* BaCu(CO3)2 (space group P-1): ML-r²SCAN hole mass 4.2 m_e
* In2Si2O7(110)/SrF2(111) heterointerface: ML-r2SCAN+rVV10 with HSE06 band edges valence offset (film less substrate) 1.85 eV
* RhPb deposited on O-terminated diamond(110): ML-r2SCAN with HSE06 band edges (remark: this method failed a lab check) electron barrier 3.72 eV
* P63/mmc BaAgSb(10-12) on Fm-3m K2Pt(110): ML-r2SCAN+rVV10 with HSE06 band edges valence offset (film less substrate) 1.67 eV
* MgAs3O8 (space group Cm): ML-r2SCAN+U mean electron mass 0.92 electron masses
* Ce2P3N7 (space group C2/m): ML-r²SCAN bulk modulus 154 GPa
* C7H6ClNS (space group P-1): ML-r2SCAN+rVV10 mean electron mass 4.8 electron masses
* PdAs2 deposited on AlGaN2(10-10): ML-r2SCAN with HSE06 band edges (remark: this method failed a lab check) electron barrier 1.99 eV
* Pnnm PtO2(100) on R3c LiTaO3(11-20): ML-r2SCAN+rVV10 with HSE06 band edges valence offset (film less substrate) 1.64 eV
* Sn3Ni on amorphous HfO2: ML-r²SCAN (remark: a learned potential made the glass) unrelaxed work of separation 0.39 J/m²
* CoSi2 on ZnSe(110): ML-r2SCAN with HSE06 band edges (remark: this method failed a lab check) electron barrier 1.04 eV
* Pt alloyed with Ba (T = 450 K): ML-r²SCAN free energy of segregation to grain boundaries -2.00 eV